This document contains no calculations or measurements, only machine-learned estimates of what each named method would give. Some random noise has been added.

Note that the ML-predicted HSE06 incremental binding energy (separate cluster and interstitial minus the combined complex, all neutral) for diamond cubic elemental silicon (Fd-3m) containing the chromium interstitial attached to a cluster of two Sb substituted next to a vacancy is about 2.67 eV.
For Ag on Ge's site next to In on Si's site in zinc-blende SiGe (F-43m, an ordered alloy), the ML-predicted HSE06 binding energy (positive if they attract) (between neutral defects) is about 0.8 eV.
In the case of interstitial nitrogen trapped by the Se2V complex in diamond cubic Si (Fd-3m), the attachment energy (one extra neutral interstitial joining a neutral cluster, positive if bound) from ML-predicted HSE06 is about 2.9 eV.
Method: ML-predicted HSE06; property: binding energy (positive if they attract) (between neutral defects); structure: the Sc-Cu pair (Sc(i)–Cu(i)) in elemental silicon (Si); value: 0.88 eV.
The ML-predicted HSE06 binding energy E_b (energy cost of separating the pair) for neutral defects for Bi on Ge's site next to interstitial Pd in diamond-cubic Ge (Fd-3m) is 0.91 eV.
For the binding energy of the complex (neutral pair from neutral constituents, positive if bound) of the Mg–Mn complex (Mg(Ge)–Mnᵢ) in α-germanium, ML-predicted HSE06 yields about 1.8 eV.
In the ML-predicted HSE06 description of a monovacancy with two Bi and two Ga substituted in its first shell in diamond cubic elemental silicon (Fd-3m), the total binding energy (energy released on assembling the neutral cluster from isolated neutral defects) is 6.8 eV.
In ML-predicted HSE06, the E<sub>b</sub> for neutral defects (isolated defects minus complex) associated with Ru in an interstitial position neighboring As incorporated on the Si sublattice (Ru<sub>i</sub>–As<sub>Si</sub>) in zinc blende Si<sub>0.5</sub>Ge<sub>0.5</sub> (alloy in an ordered configuration) is about 0.4 eV.
Result for an extra zirconium atom between lattice sites trapped by the vacancy-centred Mg2V cluster in Si-I, ML-predicted HSE06 level, interstitial detachment energy (cost of moving the added interstitial far from the cluster, all species neutral): 1.25 eV.
Modelling Re on Ge's site next to interstitial Hf in diamond-cubic Ge (Fd-3m) with ML-predicted HSE06, one finds that the binding energy Eb (neutral pair from neutral constituents, positive if bound) is 1.9 eV.
For reference, the ML-predicted HSE06 pair binding energy for neutral defects (energy cost of separating the pair) for Sc on Si's site next to interstitial W in diamond cubic Si (Fd-3m) is about 2.44 eV.
Based on ML-predicted HSE06, the Eb (energy released on pairing) for neutral pair from neutral constituents for interstitial Ni next to interstitial vanadium in diamond cubic Si (Fd-3m) is estimated at about 1.24 eV.
The short answer is that the ML-predicted HSE06 binding energy for neutral defects (positive = bound) for a pair made of a germanium vacancy defect and tantalum in an interstitial position (Vac_Ge–Taᵢ) in zincblende Si₀.₅Ge₀.₅ (#216, alloy with ordered site occupancy) is about 2.6 eV.
According to ML-predicted HSE06, the total binding energy for a vacant site bordered by two Se and two P in substitutional positions in diamond-cubic Ge (Fd-3m) (remark: all defects neutral) equals 7.8 eV.
